Estimates, from a fitted model

Columns: ML-estimated effective electron mass [m₀]; ML-estimated melting point [K]; ML-estimated dielectric constant ε_∞; ML-estimated energy gap [eV]; ML-estimated volume per atom [Å³/atom]
Ga5AgSe8 0.159 1246 6.8 1.93 25
Cd₁.₁₅Fe₀.₀₅₁In₁.₆₄₉Sn₀.₁₅O₄ 0.233 1773 4.11 3.09 13.2
Cd1.1155In1.7Cu0.0345Sn0.15O4 0.222 1789 4.08 3.21 13.2
FeGaZn2S5 7.6 1403 6.0 1.95 20.0
Al3C3EuNa3Si 0.51 1349 8.0 0.85 16.8
Tm₂ZnTe₄ 0.317 1489 8.1 0.96 31
HgDy₂Ba₂Se₅S 0.357 1551 6.2 2.11 28
Mg₃EuGe₂ 0.353 1368 13.8 0.70 23
NdNa₃P₂S₈ 1.25 1029 4.40 3.04 24
Ag4O9F9 3.81 436 4.19 1.95 13.6
W₂Cd₃Cl₂O₆ 1.37 1299 4.09 2.79 16.9
Sb₂HgSe₄ 0.251 765 13.3 1.05 27
Rb₅C₉Br₁₀ 0.98 641 2.96 3.70 27
CS 1.58 217 3.34 4.59 24
Cs₄TeBr₈ 1.39 822 3.32 2.67 40
GaEuZn₂O₅ 4.49 1792 3.90 3.14 12.2
FeZn₂InP₂O₈ 2.95 1356 3.16 2.82 12.8
Cr₂MnSe₄ 1.10 1443 9.4 1.13 21
Tl₃AlS₃ 0.351 807 7.5 1.88 27
LuGdN₂ 0.217 2720 9.2 1.37 14.4
Mn₃Rb₇Cl₁₉ 1.48 722 3.45 1.99 27
La₃BMoO₉ 7.9 1702 3.98 3.39 13.6
Zn₀.₉₈Cd₀.₀₂Se 0.142 1709 6.0 2.63 23
NdSeBrO₃ 1.29 1159 3.77 4.36 18.5
PdGe₃S₈ 0.99 895 6.1 1.96 24
In₀.₁₆Ga₀.₈₄N 0.184 2005 5.2 2.75 12.0
Ca₂SrAs₂ 0.61 1715 6.7 1.88 30
Ce₀.₃La₀.₇H₀.₉₂I₂ 7.3 1104 4.44 2.42 31
Sr5P4 1.08 1765 7.6 1.26 28
Mg₂GeS₄ 0.64 1392 4.92 3.15 20
ZrRb₂Br₆ (space group Fm3̄m) 1.86 1019 3.24 3.41 34